Estimated by a model fitted to DFT

alpha-quartz silicon(IV) oxide, vacancy-Fe pair (V_Si–Feᵢ) by ML-estimated HSE06 (remark: shallow levels aren't counted) -> transition level above valence band (-1/-2) 4.87 eV
SiC (space group P63mc), Co migration by the interstitial mechanism, 4H, charge 0 by ML-predicted r²SCAN -> migration barrier 1.57 eV
diamond-cubic Ge (space group Fd-3m), H on Ge's site next to In on Ge's site by surrogate HSE06 -> binding energy (positive if they attract) (between neutral defects) 0.25 eV
rutile TiO2 (space group P42/mnm), Nb on Ti's site next to Si on Ti's site by ML-predicted HSE06 -> binding energy (positive if they attract) (Nb_Ti(0) + Si_Ti(0) → Nb_Ti–Si_Ti(0)) 0.01 eV
rhombohedral lanthanum aluminium oxide (space group R3̄c), Sr-Mn pair (Sr_La–Mnᵢ) by surrogate HSE06 -> binding energy (positive if they attract) (Sr_La(-1) + Mn_i(-1) → Sr_La–Mn_i(-2)) 0.03 eV
garnet Y₃Al₅O₁₂, diffusion of interstitial B, singly positive by ML-r²SCAN -> migration barrier 1.32 eV
C (space group Fd-3m), Si on C's site next to Sn on C's site by surrogate HSE06 (remark: shallow levels aren't counted) -> transition level below conduction band (+2/+1) 5.1 eV
α-aluminum(III) oxide, vacancy-Be pair (V_Al–Beᵢ) by ML-HSE06 -> binding energy (positive if they attract) (between neutral defects) 12.49 eV